Estimates, from a fitted model

# ML-estimated Poisson's ratio; ML-estimated highest phonon frequency [cm^-1]
AlGe (aluminum germanide) 0.25 330
Au₆AlSiN₄ 0.36 810
Sm₂Y₃Zr₂Cl₃O₁₀ 0.29 700
Ba0.92Ni4Sb1.32Sn10.68 0.28 200
TiB₁.₇₇Ga₀.₂ 0.14 850
Cr₂ReO₅ (chromium rhenium oxide) 0.29 760
La₂N₃ (lanthanum nitride) 0.30 910
NdV2Ni10 0.31 320
Mn₃FeSn₄ intermetallic 0.23 240
BrCl 0.27 410
Sr₈Zr₂FeC₈ (strontium zirconium iron carbide) 0.29 860
Ga2Pd 0.38 200
SrCaAs₂O₇ 0.30 950
DyV₄Al₈ intermetallic (I4/mmm) 0.20 400
HfTi4Ga4N 0.23 560
Mg₂.₉₉Y₀.₀₁As₂ (magnesium yttrium arsenide) 0.28 320
Y₀.₄₅Er₂.₅₅Mg₀.₅SiS₇ 0.28 530
HfPdSb 0.38 200
Zn₀.₅Be₀.₅O (zinc beryllium oxide) 0.30 810
SrMg(CO₃)₂ 0.30 1500
ordered Al₀.₅Ga₀.₅ (Pm-3m) 0.34 260
Sm2SnCo2 (P4/mbm) 0.29 230
Na6SiO4(SeO4) 0.26 940
Ca₃Sn(InN)₃ 0.24 520
Ta₀.₈Mo₀.₂N (tantalum molybdenum nitride) 0.25 670
Fe₈NiPr intermetallic 0.30 330
NbPd₀.₁Cu₄.₉ intermetallic 0.33 280
MoTiP 0.26 440
Tl₂S₃ (thallium sulfide) 0.32 390
MnC₂ (manganese carbide) 0.31 1500
ZnFe3Te2 0.29 260
Zr₃V₂C₂N₃ 0.24 710